Approximate values from a learned model for materials that may not exist (not simulated directly).

Crystal  Method  Remark  Hole barrier [eV]
orthorhombic Y3Ge5(010) on monoclinic Ag2ZnSiO4(010)  ML-r2SCAN+rVV10 with HSE06 band edges  this method failed a lab check  2.1
tetragonal NbP(001) on cubic Mg3NF3(100)  ML-r2SCAN+rVV10 with HSE06 band edges  this method failed a lab check  3.6
hexagonal C(0001) on cubic PbS(110)  ML-r2SCAN+rVV10 with HSE06 band edges  this method failed a lab check  0.2
hexagonal NbSe2(0001) on cubic InAs(100)  ML-r2SCAN+rVV10 with HSE06 band edges  this method failed a lab check  0.1
cubic YMg(100) on tetragonal PdSe(001)  ML-r2SCAN+rVV10 with HSE06 band edges  this method failed a lab check  0.7
Pm-3m Cu3Au(111) on P-3m1 PdS2(0001)  ML-r2SCAN+rVV10 with HSE06 band edges  this method failed a lab check  0.6
tetragonal FePt(001) on defect chalcopyrite ZnAl2Se4(001)  ML-r2SCAN+rVV10 with HSE06 band edges  this method failed a lab check  1.7
Fd-3m ZrW2(111) on Fm-3m Cs2GeF6(111)  ML-r2SCAN+rVV10 with HSE06 band edges  this method failed a lab check  7.6